A fitted model's guesses for real and hypothetical materials (not first-principles results).

* LaSi$_2$ (Cmcm, No. 63), (1 3 1) surface plane: ML-r²SCAN electron work function 3.49 eV
* W5Si3 on InGaP2(001): ML-r2SCAN with HSE06 band edges (remark: this method failed a lab check) electron Schottky barrier 0.83 eV
* amorphous SiO2/HfO2 with an oxide layer of 75% Ge and 25% Bi: ML-r²SCAN (remark: a learned potential made the glass; this method failed a lab check; the HfO2 is largely crystalline) ΔV$_{th}$ -0.357 V
* Ac2GeAs (Cmcm), (010) surface: ML-RPBE E$_{ad}$ of H using RPBE -0.24 eV
* a-Al$_2$O$_3$ with a HfRe metal gate: ML-r²SCAN (remark: a learned potential made the glass) unrelaxed work of separation 3.55 J/m^2
* HgCdTe$_2$ (100) [zincblende (110)]/CaCd$_2$As$_2$ (0001) stack: ML-r2SCAN+rVV10 with HSE06 band edges valence band offset E$_v$(HgCdTe$_2$) − E$_v$(CaCd$_2$As$_2$) -0.37 eV
* PSe$_3$O$_8$ (I$\bar{4}$m2, No. 119): ML-r²SCAN predicted electronic band gap 0.00 eV
* Y$_3$Zr$_6$Sn$_8$ (P$\bar{3}$1m, No. 162): ML-r2SCAN, quasi-harmonic to first order r2SCAN-calculated average linear thermal expansivity at T = 300 K 10.2 ×10⁻⁶ K⁻¹
* Al$_{0.5625}$Ga$_{0.4375}$As$_{0.1875}$P$_{0.8125}$/Al$_{0.625}$Ga$_{0.375}$As$_{0.8125}$P$_{0.1875}$ interface on a (001) GaP substrate: ML-HSE06 with spin–orbit coupling (remark: this method failed a lab check) valence band offset E$_v$(Al$_{0.5625}$Ga$_{0.4375}$As$_{0.1875}$P$_{0.8125}$) − E$_v$(Al$_{0.625}$Ga$_{0.375}$As$_{0.8125}$P$_{0.1875}$) -0.40 eV
* a-HfO$_2$ with a crystalline TaZrN$_2$ metal gate: ML-r²SCAN (remark: a learned potential made the glass; this method failed a lab check) effective metal work function 4.29 eV
* Na2Pd(BrO3)4 (P21/c): ML-r²SCAN predicted electronic band gap 2.25 eV
* Ba$_2$ScZrS$_6$ (P4/mmm, No. 123): ML-r2SCAN+rVV10 predicted electronic band gap 0.00 eV
* Ba$_6$Ti$_2$Sn$_3$As$_{12}$ (Cmc2$_1$, No. 36), (1 0 0) surface plane: ML-r2SCAN+rVV10 valence band maximum below the vacuum level 3.79 eV
* a-HfSiO$_4$ with a Lu$_3$Zn metal gate: ML-r²SCAN (remark: a learned potential made the glass; this method failed a lab check) effective metal work function 3.71 eV
* Sn$_2$O$_2$(SO$_4$) (C2/c, No. 15), (1 0 $\bar{1}$) surface plane: ML-r2SCAN+rVV10 valence band maximum below the vacuum level 6.35 eV
* RaGeS3 (P21/c), Ra vacancy: ML-DD-RSH-CAM (remark: further charges may be stable) charge-state transition level (1+/0) referenced to the VBM 0.86 eV